Predictions of a model fitted to DFT for materials that may not exist (not calculations).

With ML-DFT-r2SCAN, we obtain for a neutral O vacancy in Be2Ti8O11 (I4/mmm) (O-rich) a ΔEf of 5.74 eV.